formula, symmetry, system, theory, remark, E(+1/0) - E_VBM [eV]
CdMgS2, P-4m2, S on Mg's site, ML-DD-RSH-CAM, further charges may be stable, 1.48